These calculated values have been blurred a little, so none is exact

approximate r2SCAN run on monoclinic zirconium(IV) oxide, Mn interstitial migration, charge state +3, unpaired electrons: 4 finished: migration barrier along [1 0 1] = 2.99 eV
approximate HSE06 run on ordered zinc-blende SiGe, O interstitial migration, charge state 0 (remark: The final single points moved r2SCAN's barrier by -0.16 eV, so it depends on the k-points, or on which electronic state a run finds) finished: 3D migration energy barrier E_m = 2.34 eV
approximate HSE06 run on cubic scandium sesquioxide in No. 206, (N(O) + Zr(Sc)) complex (remark: N_O–Zr_Sc(+5) has rearranged away from the named sites; N_O–Zr_Sc(+5) may not be converged) finished: E_bind for (N(O)–Zr(Sc))[+5] formed from N(O)[+4] + Zr(Sc)[+1] (positive = bound) = -1.35 eV
approximate r2SCAN run on InGaAs2 in P-4m2, B migration by the interstitial mechanism, ordered zinc-blende, charge +1 finished: migration barrier within the (0 0 1) plane = 0.8 eV
approximate HSE06 run on 4H-carborundum, (Sc(Si) + Si(C)) complex finished: (+1/0) CTL above the VBM = 0.72 eV
approximate HSE06 run on indium gallium zinc oxide (InGaZnO4) in No. 10, (N(O) + V(O)) complex, alloy in an ordered configuration finished: E_bind for neutral pair from neutral constituents (positive = bound) = 1.4 eV
approximate HSE06 run on beta-trisilicon tetranitride, (C(Si) + Ti(Si)) complex finished: E_bind for (C(Si)–Ti(Si))[-2] formed from C(Si)[-1] + Ti(Si)[-1] (positive = bound) = 0.63 eV
approximate HSE06 run on m-hafnium(IV) oxide, (C(O) + Ta(Hf)) complex (remark: the host may rearrange around C_O–Ta_Hf(+5); C_O–Ta_Hf(+5) may not be converged) finished: (+5/+4) CTL above the VBM = 1.72 eV